Surrogate-model predictions

At the ML-r2SCAN+rVV10 level, cubic Cs2PtCl6 (111) with a cubic BeS (111)B overlayer shows a W$_{sep}$ of 0.4 J/m2.
At the ML-r2SCAN+rVV10 level, the Co$_2$MnSn(111)/SiC(110) (F-43m) interface (remark: this method failed a lab check: work of separation) shows a W$_{sep}$ of 3.8 J/m2.
According to ML-r2SCAN+rVV10, the YSe(100)/CaZn$_2$As$_2$(10-11) interface (remark: this method failed a lab check: work of separation) has a W$_{sep}$ of 0.8 J/m2.
According to ML-r2SCAN+rVV10, the FeCo(110)/TaN(10-11) (P-6m2) interface has a W$_{sep}$ of 4.4 J/m2.
At the ML-r2SCAN+rVV10 level, P63mc CdSe(10-10) on P63/mmc Li3P(0001) shows a W$_{sep}$ of 1 J/m2.
At the ML-r2SCAN+rVV10 level, the Ti$_2$AlN(0001)/Au(111) interface shows a W$_{sep}$ of 4.7 J/m2.
At the ML-r2SCAN+rVV10 level, the MoO$_3$(100)/SnS$_2$(0001) interface shows a W$_{sep}$ of 0.2 J/m2.
According to ML-r2SCAN+rVV10, the BiF$_3$(101)/YF$_3$(101) interface has a W$_{sep}$ of 1.3 J/m2.